Properties predicted by machine learning for possibly hypothetical materials.

Task: estimate the ML-r²SCAN result for the neutral point defect Va$_{Au}$ in orthorhombic CsYbAu$_{7}$Se$_{6}$ (P2$_{1}$2$_{1}$2) (in the gold-rich limit).
Answer: change in net magnetic moment 0.05 μ_B

Q: What does ML-r2SCAN+rVV10 give for Sb9H9Br3 (P-1)?
A: The estimated derivative of the smallest direct gap with respect to ln V is 1.91 eV.

Q: What does ML-r²SCAN give for Li2MgIr (F-43m)?
A: The interband ε$_{2}$ at 5 eV is 2.78.

Q: What does ML-r2SCAN+U give for monoclinic CsMnP$_{2}$O$_{7}$ (P2$_{1}$/c)?
A: The Θ$_{CW}$ is 12 K.